Machine-learning estimates, not calculations

Within surrogate r²SCAN+rVV10, I4/mcm KN3(112) on P63mc BeO(10-10) is found to have a work of separation of 0.7 J/m².
Within surrogate r²SCAN+rVV10, Im-3m Cs(100) on R-3c Ga2O3(0001) (remark: this method failed a lab check: work of separation) is found to have a work of separation of 1.1 J/m².
Pm-3m YPt3(111) on P4/nmm LaOF(100) was studied in surrogate r²SCAN+rVV10 (remark: this method failed a lab check: work of separation), where its work of separation equals 1.2 J/m².
Al(111)/WO$_{3}$(001) (monoclinic tungsten trioxide type) was studied in surrogate r²SCAN+rVV10 (remark: this method failed a lab check: a work of adhesion's change between two substrates), where its work of separation equals 1.4 J/m².